However they are worded, all statements below give machine-learned estimates of the named method's results, not calculations or measurements. Some random noise has been added.

ML-r2SCAN relaxed work of separation for Au(001) bonded to CaWO4(001) (scheelite structure) with 1.1e15 atoms/cm² of Cl in between (remark: not checked against measurements): about 0.0 J/m2.
The ML-HSE06 data give the binding energy for a pair of adjacent defects in silicon comprising the Re-on-Si substitution and substitutional Y (remark: all defects neutral) as 2.3 eV.
ML-HSE06 interstitial detachment energy (cost of moving the added interstitial far from the cluster, all species neutral) for a single Fe interstitial held at a single B3V defect in silicon: about 3.1 eV.
System: Sc substituting for Ge with the W-on-Ge substitution as its nearest neighbour in rutile GeO2; functional: ML-HSE06; neutral-pair binding energy: 1.5 eV.
For the Sr(111)-on-TaN-ended ε-Fe2N-type Ta2N(-12-11) interface carrying B at a dose of 4.9e14 cm^-2 (remark: not checked against measurements), the ML-r2SCAN separation energy per unit area (after relaxation, impurity kept on the side that minimizes the energy) is about 2.3 J/m².
ML-HSE06 association energy (energy released on pairing, with all species neutral) for a pair of adjacent defects in SiGe (F-43m) comprising Ni occupying one Ge site and substitutional O on the Si site: about 1.8 eV.
ML-HSE06 | the dopant-decorated vacancy Sb3BV in germanium (remark: all defects neutral) | total cluster binding energy | 5.1 eV
Based on ML-HSE06, the binding energy (separated minus paired, all defects neutral) for the first-neighbour pair formed by one Si atom in place of a host O atom and one As atom in place of a host O atom in wurtzite ZnO is estimated at about 1.4 eV.
With the ML-HSE06 functional, the defect-pair binding energy (all species neutral, positive for attraction) for a single C interstitial and Ag on the Si sublattice in adjacent positions in the SiGe (F-43m) lattice works out to about 0.9 eV.
Property: complex binding energy (sum of the two neutral formation energies minus that of the neutral pair); system: B occupying one W site with Pt at a site normally held by W as its nearest neighbour in WSe2 (P63/mmc); ML-HSE06 value: about 1.3 eV.
ML-r2SCAN+rVV10 separation energy per unit area (after relaxation, impurity kept on the side that minimizes the energy) for V(110) on rock salt-type NaF(001) with 6.4 atoms of N per square nanometre between them (remark: this method failed a lab check: a work of adhesion's change between two substrates): 0.7 J/m2.
Method: ML-HSE06; property: pair binding energy; structure: zinc-blende BAs with the S_i defect sitting right next to an interstitial Nb atom (remark: all defects neutral); value: about 1.70 eV.
When the Mo interstitial at the interface of Ge(110) with an overlayer of ErAs (remark: an idealized interface) is treated with ML-r2SCAN, the interface segregation energy (referenced to the dopant inside the semiconductor, negative if the best interface site attracts it) is about -2.20 eV.
Based on ML-r2SCAN, the relaxed interfacial work of separation for the TiN(001)/rock salt-type MgO(110) junction incorporating 9.4e14 atoms/cm² of C (remark: not checked against measurements) is estimated at 0.6 J/m2.
According to ML-r2SCAN, the dopant segregation energy for a single Mg atom replacing Si at an interface site in the Gd/SiGe(110) stack (remark: an idealized interface) equals -1.47 eV.
